According to ML-r2SCAN+rVV10, GeZnInWOx glass (Ge:Zn:In:W = 36:35:15:14) (remark: a learned potential made the glass) has a formation energy of -1.81 eV/atom.
According to ML-r2SCAN+rVV10, C:H glass (57 at.% H, 1.536 g/cm3) (remark: a learned potential made the glass) has a formation energy of -0.05 eV/atom.